Surrogate-model predictions

compound & space group & system & theory & remark & result \\
\hline
alpha-Al2O3 & R-3c & B on Al's site next to Zr on Al's site & ML-predicted HSE06 hybrid DFT & shallow levels aren't counted & (0/−1) CTL above the VBM 6.34 eV \\
Si3N4 & P63/m & Ge migration by the interstitial mechanism, β-phase, charge +4 & ML-predicted HSE06 hybrid DFT & - & migration barrier 0.5 eV \\
ordered crystalline InGaZnO4 & P2/m & interstitial Si diffusion, charge state +2 & surrogate HSE06 hybrid DFT & - & migration barrier 1.32 eV \\
molybdenite (MoS2) & P63/mmc & complex formed by a substitutional Cl impurity at the S site and a substitutional F impurity at the S site & ML-estimated HSE06 hybrid DFT & - & Eb for (Cl_S–F_S)^+2 from Cl_S^+1 + F_S^+1 (positive if bound) -0.12 eV \\
4H-SiC & P63mc & As on C's site next to C on Si's site & ML-predicted HSE06 hybrid DFT & shallow levels aren't counted & (+1/0) CTL below the CBM 0.14 eV \\
GaN & - & complex formed by a substitutional Cu impurity at the Ga site and a substitutional In impurity at the Ga site & surrogate HSE06 hybrid DFT & shallow levels aren't counted & (−1/−2) CTL above the VBM 1.77 eV \\
C & Fd-3m & In on C's site next to interstitial Cu & ML-HSE06 hybrid DFT & shallow levels aren't counted & (+1/0) CTL above the VBM 0.7 eV \\
wurtzite AlN & P63mc & Fe on Al's site next to interstitial N & estimated HSE06 hybrid DFT & - & Eb for (Fe_Al–N_i)^-4 from Fe_Al^-1 + N_i^-3 (positive if bound) -0.54 eV \\
monoclinic HfO2 & P21/c & B on Hf's site next to interstitial C & ML-HSE06 hybrid DFT & - & Eb for Fermi energy at the conduction band edge (positive if bound) 0.48 eV \\
HfSiO4 & I41/amd & Ba on Si's site next to interstitial Cl & ML-predicted HSE06 hybrid DFT & - & Eb for (Ba_Si–Cl_i)^-1 from Ba_Si^-2 + Cl_i^+1 (positive if bound) 2.14 eV \\
α-quartz SiO2 & P3221 & complex formed by a substitutional Se impurity at the O site and an O vacancy & estimated HSE06 hybrid DFT & - & Eb for neutral pair from neutral constituents (positive if bound) 0.64 eV \\
h-BN & P63/mmc & F on N's site next to Zn on B's site & ML-predicted HSE06 hybrid DFT & - & Eb for Fermi energy at mid-gap (positive if bound) 4.04 eV \\
bixbyite In2O3 & - & complex formed by an O vacancy and a Cl interstitial & ML-HSE06 hybrid DFT & - & Eb for neutral pair from neutral constituents (positive if bound) 0.61 eV \\
GaSb & - & complex formed by a substitutional Y impurity at the Ga site and a Co interstitial & ML-estimated HSE06 hybrid DFT & - & Eb for Fermi energy at the conduction band edge (positive if bound) 0.15 eV \\
CdTe & F-43m & S migration by the vacancy mechanism, zinc-blende, on Te's site, paired with a vacancy of Te, charge +1 & surrogate HSE06 hybrid DFT & - & migration barrier 1.46 eV \\
BAs & F-43m & Bi migration by the interstitial mechanism, zinc-blende, charge +3 & ML-HSE06 hybrid DFT & - & migration barrier 2.48 eV \\
rhombohedral LaAlO3 & R-3c & interstitial K next to interstitial Mn & surrogate HSE06 hybrid DFT & - & Eb for (K_i–Mn_i)^+2 from K_i^+1 + Mn_i^+1 (positive if bound) 0.06 eV \\
ordered Hf0.5Zr0.5O2 & Pc & complex formed by a substitutional Be impurity at the Hf site and a substitutional Mn impurity at the Hf site, alloy in an ordered configuration & surrogate HSE06 hybrid DFT & - & Eb for (Be_Hf–Mn_Hf)^-5 from Be_Hf^-2 + Mn_Hf^-3 (positive if bound) -0.53 eV \\
InP & - & complex formed by a substitutional Re impurity at the In site and a substitutional Se impurity at the P site & surrogate HSE06 hybrid DFT & - & Eb for (Re_In–Se_P)^+2 from Re_In^+1 + Se_P^+1 (positive if bound) -0.26 eV \\
La2O3 & P-3m1 & Co migration by the interstitial mechanism, hexagonal, charge +3 & surrogate r2SCAN meta-GGA & - & migration barrier 1.71 eV \\
tetragonal ZrO2 & P42/nmc & interstitial Sb diffusion, charge state +3 & surrogate r2SCAN meta-GGA & - & migration barrier 1.94 eV \\
rutile SnO2 & P42/mnm & interstitial Nb diffusion, charge state +4 & surrogate r2SCAN meta-GGA & - & migration barrier 1.13 eV \\
zircon-type ZrSiO4 & I41/amd & interstitial vanadium diffusion, charge state +3 & ML-estimated r2SCAN meta-GGA & - & migration barrier 0.55 eV \\
wurtzite BeO & P63mc & diffusion of O-site F via O vacancies, charge state +1 & ML-predicted HSE06 hybrid DFT & - & migration barrier 4.81 eV \\